Machine-learning estimates for materials that may not exist

According to an ML model of a dielectric-dependent hybrid+SOC, the SrHfO₃–Sr₀.₅Ba₀.₅TiO₃ heterointerface on BaSnO₃(001) (remark: this method failed a lab check) has a conduction-band offset (Ba₀.₅Sr₀.₅TiO₃ minus SrHfO₃) of -2.40 eV.